Machine-learning estimates for possibly hypothetical materials.

Calculations on SrAu3 (space group Pmmm) with ML-DFT-PBEsol yield a modulus of rigidity of 20.9 GPa. Calculations on Fe75Sc8Nb17 glass with ML-DFT-r2SCAN (remark: a learned potential made the glass) yield a density ρ of 7.37 g cm⁻³. Calculations on the In0.5Al0.5As0.625Sb0.375/InxAl1−xAs (x = 0.4375) heterojunction, pseudomorphic on InP(001) with ML-HSE06+SOC (remark: this method failed a lab check) yield a conduction band offset Ec(In0.4375Al0.5625As) − Ec(In0.5Al0.5As0.625Sb0.375) of -0.09 eV. Calculations on the (110) surface of InGa2BiO6 (space group C2/c) (from the bulk band edges) with ML-DFT-r2SCAN yield a VBM depth below vacuum of 6.51 eV. Calculations on amorphous 51.2SnO2–25In2O3–23.8WO3 (mol%) with ML-r²SCAN+rVV10 (remark: a learned potential made the glass) yield a formation energy of -1.88 eV/atom. With ML-r²SCAN with HSE06 band edges, we obtain for a Mg dopant on a Sc site (Mg_Sc) in GaP4Sc3 (space group P-43m) (under the most favorable growth conditions for the defect) (remark: further charges may be stable) a defect formation enthalpy with the Fermi energy at midgap of 0.72 eV. With ML-DFT-r2SCAN, we obtain for a (201)-oriented surface of Ba6IrO36V11 (space group Cm) a γ_surf of 0.48 J/m^2. Calculations on the Ca2N/monolayer HfSe2 contact with ML-r²SCAN+rVV10 yield a work per unit area to rigidly separate the interface of 1.83 J/m^2.